# Estimates from a network trained on simulations for real and hypothetical materials (not calculations)

an ML model of a dielectric-dependent hybrid+SOC run on Ba0.5Pb0.5ZrO3/PbTiO3 on BiInO3(001) (remark: this method failed a lab check) finished: ΔEc (second layer relative to the first layer) = -1.56 eV
an ML model of a dielectric-dependent hybrid+SOC run on CaTiO3/AgTaO3 heterojunction on PrScO3(001) (remark: this method failed a lab check) finished: ΔEc (second layer relative to the first layer) = 0.03 eV
an ML model of a dielectric-dependent hybrid+SOC run on LaxBi1−xScO3 (x = 0.5)/BaHfxTi1−xO3 (x = 0.25) heterojunction on YInO3(001) (remark: this method failed a lab check) finished: ΔEc (second layer relative to the first layer) = -1.26 eV
an ML model of a dielectric-dependent hybrid+SOC run on PbZrO3/LaScO3 heterojunction on SrHf0.5Sn0.5O3(001) (remark: this method failed a lab check) finished: ΔEc (second layer relative to the first layer) = 1.91 eV
an ML model of a dielectric-dependent hybrid+SOC run on β-Al0.75In0.5Ga0.75O3/β-AlIn0.25Ga0.75O3 on β-Al0.75Ga1.25O3(010) (remark: this method failed a lab check) finished: ΔEc (second layer relative to the first layer) = 0.75 eV
an ML model of a dielectric-dependent hybrid+SOC run on PbSn0.25Ti0.75O3/BiScO3 on SrTiO3(001) (remark: this method failed a lab check) finished: ΔEc (second layer relative to the first layer) = 1.03 eV
an ML model of a dielectric-dependent hybrid+SOC run on AgTaO3/BiGaO3 heterojunction on LSAT(001) (remark: this method failed a lab check) finished: ΔEc (second layer relative to the first layer) = 0.35 eV
an ML model of a dielectric-dependent hybrid+SOC run on β-AlInxGa1−xO3 (x = 0.25)/β-(InxGa1−x)2O3 (x = 0.25) heterojunction on β-Al1.25In0.25Ga0.5O3(010) (remark: this method failed a lab check) finished: ΔEc (second layer relative to the first layer) = -1.15 eV
an ML model of a dielectric-dependent hybrid+SOC run on β-(AlxGa1−x)2O3 (x = 0.25)/β-Al0.5In0.25Ga1.25O3 heterojunction on β-Al1.5Ga0.5O3(−201) (remark: this method failed a lab check) finished: ΔEc (second layer relative to the first layer) = -0.17 eV
an ML model of a dielectric-dependent hybrid+SOC run on KTaxSb1−xO3 (x = 0.25)/KxNa1−xTaO3 (x = 0.5) heterojunction on BaSn0.25Ti0.75O3(001) (remark: this method failed a lab check) finished: ΔEc (second layer relative to the first layer) = 1.28 eV
an ML model of a dielectric-dependent hybrid+SOC run on β-AlIn0.25Ga0.75O3/β-AlGaO3 on β-Al0.5Ga1.5O3(001) (remark: this method failed a lab check) finished: ΔEc (second layer relative to the first layer) = 0.41 eV
an ML model of a dielectric-dependent hybrid+SOC run on SrxPb1−xZrO3 (x = 0.5)/BaSnxGe1−xO3 (x = 0.25) heterojunction on LaScO3(001) (remark: this method failed a lab check) finished: ΔEc (second layer relative to the first layer) = -3.24 eV
an ML model of a dielectric-dependent hybrid+SOC run on β-Al0.5Ga1.5O3/β-Al1.25In0.5Ga0.25O3 on β-Al1.5In0.25Ga0.25O3(−201) (remark: this method failed a lab check) finished: ΔEc (second layer relative to the first layer) = 0.22 eV
an ML model of a dielectric-dependent hybrid+SOC run on BaSnO3/SrTixGe1−xO3 (x = 0.75) heterojunction on Ba0.5Pb0.5TiO3(001) (remark: this method failed a lab check) finished: ΔEc (second layer relative to the first layer) = 0.76 eV
an ML model of a dielectric-dependent hybrid+SOC run on Ba0.5Pb0.5Sn0.75Ti0.25O3/BiScO3 on LaInO3(001) (remark: this method failed a lab check) finished: ΔEc (second layer relative to the first layer) = -0.04 eV
an ML model of a dielectric-dependent hybrid+SOC run on KTaxNb1−xO3 (x = 0.75)/Sr0.5Pb0.5Sn0.75Ge0.25O3 heterojunction on NdInO3(001) (remark: this method failed a lab check) finished: ΔEc (second layer relative to the first layer) = -0.07 eV